Estimates, from a fitted model

Columns: ML-estimated band gap [eV]; ML-estimated θ_D [K]; ML-estimated modulus of rigidity [GPa]; ML-estimated formation enthalpy [eV/atom]; ML-estimated volume per atom [Å³]
Y₀.₅Al₀.₅N, 3.69 549 72 -1.69 12.99
Sr₀.₀₂Eu₀.₉₈Cd₂P₂, 1.24 261 34.6 -0.76 23.4
Cd0.11Ga0.89Sb0.8Te0.2, 0.84 240 28.2 -0.26 28.9
Mn₃AsO₄Br, 3.51 311 25.8 -1.71 15.79
Cd₄InAgSe₆, 1.43 179 15.4 -0.60 27.3
Na₀.₉₅K₀.₀₅BrO₃, 5.77 302 16.8 -0.70 15.24
Ca2.958Mn0.003Al1.94Cr0.0198Fe0.0792Si3O12, 4.73 818 108 -3.40 10.41
Cd₂SmInSe₅, 1.79 198 20.3 -1.08 26.7
Ga₀.₅Sb₁.₅Se₀.₁₅, 0.61 222 24.4 -0.18 28.6
CdAl₂PbS₅, 2.71 244 20.7 -1.01 23.1
Ca₂WO₅, 3.91 435 55 -2.95 12.93
Na2In3AgSe6, 1.81 183 14.3 -0.77 26.4
Ba₂V₂NiO₈ [P2₁/c], 2.35 363 36.1 -2.67 14.68
Ba₂Ca₃Ti₃NF₁₉, 4.47 344 27.3 -3.81 13.86
Cs₃Sb₀.₇₁Bi₁.₂₉Cl₉, 2.85 147 7.8 -1.60 33.5
Ca₂Mg(InO₃)₂, 4.09 445 57 -2.60 13.01